Neural-network predictions for real and hypothetical materials (not first-principles results).

When the Sc3Si5/GaAs(110) interface is calculated with ML-r2SCAN with HSE06 band edges (remark: this method failed a lab check), the electron barrier is 0.5 eV.
When LaRhGa2O6 [Fm-3m] (temperature: 300) is calculated with ML-r2SCAN, the mean lattice thermal conductivity with one isotope of each element at 300 K by the Boltzmann equation in r2SCAN is 6 W/(m K).
We ran ML-r2SCAN+rVV10 on CsSb3TeIr3S4 [P-1] and found that its estimated band gap is 0.9 eV.
When an isolated Fe impurity in Zr [P6_3/mmc] is calculated with ML-r2SCAN, the heat of solution from its element is 1.0 eV.
When Ca4PdPt2 [R-3m] is calculated with ML-r2SCAN, the energy of formation is -0.8 eV per atom.
We ran ML-r2SCAN on a crystalline La3TaN4 electrode on amorphous Al2O3 (remark: a learned potential made the glass) and found that its unrelaxed work of separation is 2.1 J/m².
When the (010) surface of CuInGe2P4 [Pc] (from the bulk band edges) is calculated with ML-HSE06, the ionization potential is 5.3 eV.
When SrMg3Ni [Pm-3m] is calculated with ML-r2SCAN, the shear modulus is 23 GPa.
When As2BiO [P6_3/mmc] is calculated with ML-r2SCAN, the bulk modulus is 47 GPa.
We ran ML-HSE06 on As0.53Sb0.3Ge0.17 glass (remark: a learned potential made the glass) and found that its estimated gap without tail states is 1.4 eV.
We ran an ML model of a dielectric-dependent hybrid with spin–orbit coupling on β-Ga0.75Al1.25O3/β-Ga2O3, pseudomorphic on β-Ga2O3(−201) (remark: this method failed a lab check) and found that its electron barrier from the first layer into the second is -1.0 eV.
When HfRhCuGa [F-43m] is calculated with ML-r2SCAN, the bulk modulus is 174 GPa.
When a film of fcc Pt(111) on C-type Gd2O3(110) is calculated with ML-r2SCAN+rVV10 (remark: this method failed a lab check), the work of separation is 1.6 J/m².
We ran ML-r2SCAN on Ag2ZrV5Te8 [P-1] (at a temperature of 300 K) and found that its isotopically pure lattice thermal conductivity is 1.0 W/(m K).
We ran ML-r2SCAN on Li2Mg3Zr4N8 [C2] and found that its bulk modulus is 170 GPa.
We ran ML-r2SCAN on Ca8Mg4Mn3Pd24 [R-3m] and found that its plasma frequency is 2.9 eV.
When CuIn31P31I [Cm] is calculated with ML-r2SCAN+rVV10, the shear modulus is 31 GPa.
We ran ML-r2SCAN+rVV10 with HSE06 band edges on the Pb(111)/1L-ZrNCl junction (remark: this method failed a lab check) and found that its electron barrier is 0.1 eV.
When a Ni-for-Co substitution (Ni_Co) in In8Co2CuTe6AsP4 [P1] (under the most favorable growth conditions for the defect) is calculated with ML-r2SCAN+rVV10 with HSE06 band edges (remark: further charges may be stable), the formation energy with Fermi level in mid gap is 0.7 eV.
When Sr2MnZrSe5 [Cmc2_1] is calculated with ML-r2SCAN+rVV10, the mean electron mass is 0.5 electron masses.
When MnY2O5 [Pnma] is calculated with ML-r2SCAN+U, the mean electron mass is 2.3 electron masses.
We ran ML-r2SCAN with HSE06's shift on amorphous Al84Ti13Ta3 oxide (remark: a learned potential made the glass; this method failed a lab check) and found that its estimated Tauc gap is 4.4 eV.
We ran ML-r2SCAN, from the Fermi surface on La3Al5Si2Pt10 [Pnma] and found that its mean plasma frequency is 2.7 eV.
When CaNi2(10-10) [P6_3/mmc] is calculated with ML-r2SCAN, the surface energy is 1.2 J/m².
We ran ML-r2SCAN on TaBeB(3 1 -2) [C2/m] and found that its surface energy is 3.6 J/m².
We ran ML-r2SCAN+rVV10 with HSE06 band edges on Cc Ga2Se3(010) on Pnma BaCu2Se2(100) and found that its valence offset (film less substrate) is -0.6 eV.
When La2Ru2Zn [C2/c] is calculated with ML-r2SCAN, the estimated band gap is 0.0 eV.
We ran ML-r2SCAN on Si0.36H0.29N0.27O0.08 glass (2.206 g/cm3) (remark: a learned potential made the glass) and found that its static dielectric constant is 5.9.
When Cu2CdSnSe2Te2 [C2] (at a temperature of 300 K) is calculated with ML-r2SCAN, the isotopically pure lattice thermal conductivity is 4 W/(m K).
When a neutral vacancy on the Mg sublattice (V_Mg) in Mg2TiO4 [Cmc2_1] (in the magnesium-rich limit) is calculated with ML-r2SCAN, the defect formation energy is 8.3 eV.
We ran ML-r2SCAN on BaBiBSe4(2 0 -1) [C2/m] and found that its surface energy is 0.2 J/m².
We ran ML-r2SCAN+rVV10 with HSE06 band edges on the Pd(100)/1L-MoSi2N4 junction (remark: this method failed a lab check) and found that its electron barrier is 0.5 eV.